{"formula": "La2GeBr2 homobilayer (parent space group 166)", "xc": "ML-r²SCAN+rVV10", "remark": "this method failed a lab check", "W_sep [J m-2]": 0.204}
{"formula": "Rh", "sg": "P63/mmc", "case": "dilute W solute", "xc": "ML-DFT (r2SCAN)", "solution energy relative to the elemental solute [eV]": -1.14}
{"formula": "Si0.54Ca0.39Ba0.07O0.68N0.58 glass", "xc": "ML-r²SCAN+rVV10", "remark": "a learned potential made the glass", "formation energy per atom [eV atom⁻¹]": -2.31}
{"formula": "C15H13ClN2O2Se", "sg": "P-1", "case": "H vacancy", "xc": "ML-hybrid DFT (HSE06)", "remark": "further charges may be stable", "(0/−) defect level above the top of the valence band [eV]": 2.27}
{"formula": "ReSi/AlGaN2 (10-10) interface", "xc": "ML-r²SCAN with HSE06 band edges", "remark": "this method failed a lab check", "n-SBH [eV]": 1.43}
{"formula": "PbZrxTi1−xO3 (x = 0.25)/CaHfxTi1−xO3 (x = 0.75) heterostructure grown on KTaO3(001)", "xc": "an ML model of a dielectric-dependent hybrid with spin–orbit coupling", "remark": "this method failed a lab check", "conduction band lineup (CaHf0.75Ti0.25O3 measured from PbZr0.25Ti0.75O3) [eV]": 1.28}
{"formula": "HfO8PdPtSi", "sg": "P-1", "case": "T/K = 300", "xc": "ML-DFT (r2SCAN)", "isotope-pure lattice thermal conductivity (LTC) [W m-1 K-1]": 16.4}
{"formula": "niobium tungsten molybdenum oxide Nb2WMo2O14", "sg": "C2/m", "case": "single W ↔ Mo site swap, charge: 0", "xc": "ML-DFT (r2SCAN)", "formation energy of a pair of neighbouring anti-site defects [eV]": 0.13}
{"formula": "Amm2 BaTiO3(010) on Pnma CaTiO3(010)", "xc": "ML-r²SCAN+rVV10", "remark": "this method failed a lab check", "ideal work of separation [J m-2]": 1.80}
{"formula": "Fddd RuGa2(001) on Pnma ThS2(100)", "xc": "ML-r²SCAN+rVV10", "remark": "this method failed a lab check", "ideal work of separation [J m-2]": 1.25}
{"formula": "Sb27Se46S27 glass (at.%)", "xc": "ML-r²SCAN+D3", "remark": "a learned potential made the glass", "formation energy per atom [eV atom⁻¹]": -0.07}
{"formula": "amorphous SiO2/HfO2 interface modified by an oxide layer of 75 at.% Gd and 25 at.% Ho on a cation basis", "xc": "ML-DFT (r2SCAN)", "remark": "a learned potential made the glass; this method failed a lab check; the HfO2 is largely crystalline", "ΔVt [V]": -0.419}
{"formula": "intermetallic Cu2Ag12Pd8Au", "sg": "P63mc", "xc": "ML-DFT (r2SCAN)", "plasma frequency [eV]": 5.49}
{"formula": "Ca2NdRuO6", "sg": "Pc", "xc": "ML-r²SCAN+rVV10, quasi-harmonic to first order", "αV/3 at 300 K (r2SCAN) [×10⁻⁶ K⁻¹]": 7.9}
{"formula": "C7F16GeMg8O24Ra8", "sg": "P63/m", "xc": "ML-DFT (r2SCAN)", "isotropic average of the lattice thermal conductivity tensor at 300 K without isotopic disorder (phonon Boltzmann equation, r2SCAN meta-GGA) [W m-1 K-1]": 1.50}
{"formula": "amorphous Nb63Zr37 oxide", "xc": "ML-DFT (r2SCAN)", "remark": "a learned potential made the glass", "static relative permittivity": 23.2}
{"formula": "Hf0.91Mg0.09O0.26N1.1 glass", "xc": "ML-DFT (r2SCAN)", "remark": "a learned potential made the glass", "static relative permittivity": 25.3}
{"formula": "GeS monolayer supported on Cd (10-10)", "xc": "ML-r²SCAN+rVV10", "unrelaxed work of adhesion [J m-2]": 0.50}
{"formula": "amorphous Sb26Ge9S65", "xc": "ML-hybrid DFT (HSE06)", "remark": "a learned potential made the glass", "predicted band gap Eg excluding band-tail states [eV]": 2.53}
{"formula": "Hf", "sg": "P63/mmc", "case": "dilute limit of Ge doping", "xc": "ML-DFT (r2SCAN)", "solution energy relative to the elemental solute [eV]": -0.63}
{"formula": "BLiSi2", "sg": "P42/nmc", "xc": "ML-DFT (r2SCAN)", "remark": "without LO-TO splitting", "top zone-centre optical mode [cm-1]": 707}
{"formula": "wolframite-structured ZnWO4 (010)/V (110) interface", "xc": "ML-r²SCAN+rVV10 with HSE06 band edges", "n-SBH [eV]": 0.43}
{"formula": "PbHfxSn1−xO3 (x = 0.75)/BiYO3 heterostructure grown on SrSnO3(001)", "xc": "an ML model of a dielectric-dependent hybrid with spin–orbit coupling", "remark": "this method failed a lab check", "conduction band lineup (BiYO3 measured from PbHf0.75Sn0.25O3) [eV]": 0.75}
{"formula": "film of largely disordered BeMn on amorphous ZrO2, interfacial oxygen 4.5 nm⁻²", "xc": "ML-DFT (r2SCAN)", "remark": "a learned potential made the glass; this method failed a lab check", "Φm,eff [eV]": 3.94}
{"formula": "lithium iridium telluride LiIr2Te4", "sg": "P21/m", "xc": "ML-r²SCAN+rVV10", "shear modulus [GPa]": 25.4}
{"formula": "Ba2Pd2Ge", "sg": "Cmmm", "case": "(131) surface", "xc": "ML-DFT (r2SCAN)", "work function Φ [eV]": 2.53}
{"formula": "copper aluminum germanide Cu9Al3Ge", "sg": "P-43m", "xc": "ML-DFT (r2SCAN)", "predicted bandgap [eV]": 0.00}
{"formula": "Nb6O", "sg": "Cmmm", "xc": "ML-DFT (r2SCAN)", "ΔHf [eV atom⁻¹]": -0.59}
{"formula": "WO3–La2O3–Lu2O3 glass (60.1 mol% WO3, 23.8 mol% La2O3, 16.1 mol% Lu2O3)", "xc": "ML-DFT (r2SCAN)", "remark": "a learned potential made the glass", "static relative permittivity": 15.3}
{"formula": "MgMnVF6", "sg": "P42nm", "case": "(100) surface", "xc": "ML-r²SCAN+U", "surface energy σ [J m-2]": 0.82}
{"formula": "C2Li2O4", "sg": "P21/c", "xc": "ML-DFT (r2SCAN)", "hole effective mass mp* [m0]": 5.4}
{"formula": "sodium silver iron sulfide NaAgFe2S4", "sg": "Pc", "case": "Cr substitutional on Fe", "xc": "ML-hybrid DFT (HSE06)", "remark": "further charges may be stable", "(0/−) defect level above the top of the valence band [eV]": 1.48}